Estimates for ideal, clean interfaces

hexagonal Tc (0001) with a TaN (112̄0) (P6̄2m) overlayer; ML-r2SCAN+rVV10; work of separation: 3.48 J/m²
cubic ZnS (110) with a cubic ZnTe (110) overlayer; ML-r2SCAN+rVV10; work of separation: 0.2 J/m²
cubic NaBr (100) with a tetragonal SnF₄ (001) overlayer; ML-r2SCAN+rVV10; work of separation: 0.26 J/m²
cubic GaAs (100) with a trigonal TiSe₂ (0001) overlayer; ML-r2SCAN+rVV10 (remark: this method failed a lab check: work of separation); work of separation: 0.39 J/m²
Fm-3m KI(100) on Fm-3m SrO(100); ML-r2SCAN+rVV10; work of separation: 0.29 J/m²
tetragonal NbPd₃ (112) with a hexagonal close-packed Os (101̄1) overlayer; ML-r2SCAN+rVV10; work of separation: 5.4 J/m²
chalcopyrite MgGeAs₂ (001) with an orthorhombic MoO₃ (100) overlayer; ML-r2SCAN+rVV10; work of separation: 1.05 J/m²
chalcopyrite CuAlTe₂ (110) with a cubic PtAl (110) overlayer; ML-r2SCAN+rVV10 (remark: this method failed a lab check: work of separation); work of separation: 1.66 J/m²
rhombohedral BaTiF₆ (112̄0) with a rhombohedral RbTbSe₂ (101̄4) overlayer; ML-r2SCAN+rVV10; work of separation: 0.38 J/m²
orthorhombic Ca₂SnO₄ (101) with a hexagonal TaSi₂ (101̄0) overlayer; ML-r2SCAN+rVV10 (remark: this method failed a lab check: work of separation); work of separation: 2.17 J/m²
yellow TlI (010) with an orthorhombic Na₂PtO₂ (011) overlayer; ML-r2SCAN+rVV10; work of separation: 0.64 J/m²
cubic LaRu₂ (110) with a C49 HfGe₂ (010) overlayer; ML-r2SCAN+rVV10; work of separation: 3.76 J/m²
rosiaite-type PbSb₂O₆ (112̄0) with a rhombohedral CaMgC₂O₆ (101̄1) overlayer; ML-r2SCAN+rVV10; work of separation: 0.79 J/m²
hexagonal Na₃As (0001) with a B3 AlSb (110) overlayer; ML-r2SCAN+rVV10; work of separation: 0.39 J/m²
F-43m InP(111)B on R-3m KSmS2(0001); ML-r2SCAN+rVV10; work of separation: 0.46 J/m²
CsCl-type YAg (110) with a cubic ZrB₁₂ (110) overlayer; ML-r2SCAN+rVV10; work of separation: 3.63 J/m²